formula	symmetry	theory	remark	result
amorphous B0.48Sc0.36Ti0.16O1.58	-	ML-r2SCAN+rVV10	a learned potential made the glass	E_form -3.1 eV per atom
(110)-oriented Ag2SiP2 surface	I-42d, no. 122	ML-r²SCAN	-	γ_surf 0.7 J/m^2
Ba4SiGeSe4S4	P21/m, no. 11	ML-DD-RSH-CAM with spin-orbit coupling	-	predicted VBM–CBM gap 3.6 eV
largely disordered La/amorphous ZrO2	-	ML-r²SCAN	a learned potential made the glass	unrelaxed work of separation 4.2 J/m^2